Sn₇Ge₃ in P2₁, monoclinic was studied in ML-r2SCAN meta-GGA, where its formation energy equals 0.03 eV/atom. Within ML-r2SCAN meta-GGA, Ga₄B in R-3m, rhombohedral is found to have a formation energy of 0.15 eV/atom. Within ML-r2SCAN+rVV10, TlMgF₃ in P6₃/mmc, hexagonal is found to have a formation energy of -3.15 eV/atom. YbCu₆Sn₂Pd₁₃ in P2, monoclinic was studied in ML-r2SCAN meta-GGA, where its formation energy equals -0.33 eV/atom.